Machine-learning estimates, not calculations

[ML-r2SCAN+rVV10] Ag(110) [Fm-3m]/CoCr2O4(111) [Fd-3m] stack (remark: this method failed a lab check: work of separation): work of separation (WoS) = 1.25 J/m²
[ML-r2SCAN+rVV10] R-3c AlF3(11-20) on P4/nmm LaOBr(001): work of separation (WoS) = 0.48 J/m²
[ML-r2SCAN+rVV10] Pt(001)/ThO2(111) interface (remark: this method failed a lab check: a work of adhesion's change between two substrates): interfacial cleavage energy = 1.49 J/m²
[ML-r2SCAN+rVV10] Be(0001)/C49-structured TiSi2(010) interface (remark: this method has passed no lab check, and failed one on pairs that react): interfacial cleavage energy = 2.63 J/m²
[ML-r2SCAN+rVV10] Ta2C(01-11) [P-3m1]/TiSi(001) [Pnma] stack: work of separation (WoS) = 3.11 J/m²
[ML-r2SCAN+rVV10] R-3m RbHoS2(0001) on P42/ncm AuBr(001): work of separation (WoS) = 0.25 J/m²
[ML-r2SCAN+rVV10] Ag2F(10-10) [P-3m1]/Pd4Se(100) [P-42_1c] stack: work of separation (WoS) = 2.01 J/m²
[ML-r2SCAN+rVV10] NbRh3(100) [Pm-3m]/CaZnF4(001) [I4_1/a] stack (remark: this method failed a lab check: work of separation): work of separation (WoS) = 1.76 J/m²
[ML-r2SCAN+rVV10] Bi2GeTe4(0001) [R-3m]/MgAl2Se4(0001) [R-3m] stack: work of separation (WoS) = 0.19 J/m²
[ML-r2SCAN+rVV10] Pm-3m AuZn(110) on R-3m Ti5Al2C3(0001): work of separation (WoS) = 3.84 J/m²
[ML-r2SCAN+rVV10] SrPd2(100) [Fd-3m]/Yb(111) [Fm-3m] stack: work of separation (WoS) = 2.38 J/m²
[ML-r2SCAN+rVV10] I41md NbP(101) on Pnnm PtGe2(101): work of separation (WoS) = 2.5 J/m²